Crystal; Theory; Remark; Zero-frequency dielectric constant
In19Zr8Te73 glass; ML-r2SCAN meta-GGA; a learned potential made the glass; 28
43.1Ga2O3·19.5Ta2O5·37.4GeO2 glass; ML-r2SCAN meta-GGA; a learned potential made the glass; 11
74.2HfO2·16.4Ga2O3·9.4Nb2O5 glass; ML-r2SCAN meta-GGA; a learned potential made the glass; 18
70.1SiO2·26.8MgO·3.1Na2O glass; ML-r2SCAN meta-GGA; a learned potential made the glass; 5.6
24.2In2O3·39.8ZnO·36GeO2 glass; ML-r2SCAN meta-GGA; a learned potential made the glass; 13
42TeO2·36ZnO·22SiO2 glass; ML-r2SCAN meta-GGA; a learned potential made the glass; 12
60.6ZrO2·33TiO2·6.4La2O3 glass; ML-r2SCAN meta-GGA; a learned potential made the glass; 25
82Ta2O5·18Al2O3 glass; ML-r2SCAN meta-GGA; a learned potential made the glass; 16
amorphous Al58Ca26Ta16 oxynitride with 17% N; ML-r2SCAN meta-GGA; a learned potential made the glass; 12
Pb36Hf22Ge14S28 glass; ML-r2SCAN meta-GGA; a learned potential made the glass; 25
38.8Ta2O5·20.7Al2O3·27.6TiO2·12.9Nb2O5 glass; ML-r2SCAN meta-GGA; a learned potential made the glass; 17
amorphous In58Zn42 oxide; ML-r2SCAN meta-GGA; a learned potential made the glass; 15
72.7ZnO·15.2Ga2O3·6.1In2O3·6.1SnO2 glass; ML-r2SCAN meta-GGA; a learned potential made the glass; 13
(SiO2)0.89(HfO2)0.11 glass; ML-r2SCAN meta-GGA; a learned potential made the glass; 4.5
In2Te28Se70 glass; ML-r2SCAN meta-GGA; a learned potential made the glass; 18
Ca9Sb9Se82 glass; ML-r2SCAN meta-GGA; a learned potential made the glass; 13